Estimated by a model fitted to DFT

{"compound": "film of Ti2AlC(0001) on CsPbCl3(110)", "method": "ML-predicted r²SCAN+rVV10", "remark": "this method failed a lab check: work of separation", "work of separation [J/m²]": 1.89}
{"compound": "I4/mcm Ta2Ni(110) on Im-3m Li(100)", "method": "ML-predicted r²SCAN+rVV10", "work of separation [J/m²]": 2.45}
{"compound": "film of CaF2(110) on HgCdTe2(100) [zincblende (110)]", "method": "ML-predicted r²SCAN+rVV10", "work of separation [J/m²]": 0.29}
{"compound": "film of Co2FeAl(100) on YZn(100)", "method": "ML-predicted r²SCAN+rVV10", "work of separation [J/m²]": 3.62}
{"compound": "film of Co2MnSi(110) on SrF2(110)", "method": "ML-predicted r²SCAN+rVV10", "remark": "this method failed a lab check: work of separation", "work of separation [J/m²]": 0.67}
{"compound": "P63/mmc C(0001) on I4/mmm HfH2(112)", "method": "ML-predicted r²SCAN+rVV10", "work of separation [J/m²]": 1.09}
{"compound": "film of Fe(100) on InS(100)", "method": "ML-predicted r²SCAN+rVV10", "remark": "this method failed a lab check: work of separation", "work of separation [J/m²]": 2.14}
{"compound": "P6/mmm LaGa2(0001) on Pca21 HfO2(100)", "method": "ML-predicted r²SCAN+rVV10", "remark": "this method failed a lab check: work of separation", "work of separation [J/m²]": 1.8}
{"compound": "Cmc21 HfGeTe4(010) on F-43m ZnS(110)", "method": "ML-predicted r²SCAN+rVV10", "work of separation [J/m²]": 0.33}
{"compound": "P63/mmc Cd(10-11) on P63/mmc Nb2AlC(10-10)", "method": "ML-predicted r²SCAN+rVV10", "work of separation [J/m²]": 2.01}
{"compound": "P63/mmc Hf(10-11) on Pm-3m MgAu(110)", "method": "ML-predicted r²SCAN+rVV10", "work of separation [J/m²]": 2.82}
{"compound": "film of MgCu2(100) on Zr3GeO8(001)", "method": "ML-predicted r²SCAN+rVV10", "remark": "this method failed a lab check: work of separation", "work of separation [J/m²]": 1.68}
{"compound": "Al(111) on a CaSnO3(001) substrate", "method": "ML-predicted r²SCAN+rVV10", "remark": "this method failed a lab check: a work of adhesion's change between two substrates", "work of separation [J/m²]": 1.94}
{"compound": "Ca(111) on TaN-ended TaN(11−21) (ε-TaN structure)", "method": "ML-predicted r²SCAN+rVV10", "remark": "this method has passed no lab check, and failed one on pairs that react", "work of separation [J/m²]": 2.22}
{"compound": "film of CrB4(101) on NiSb(10-10)", "method": "ML-predicted r²SCAN+rVV10", "work of separation [J/m²]": 1.64}
{"compound": "Bi(0001) on a TaN-terminated Ta2N(10−11) substrate", "method": "ML-predicted r²SCAN+rVV10", "remark": "this method has passed no lab check, and failed one on pairs that react", "work of separation [J/m²]": 1.32}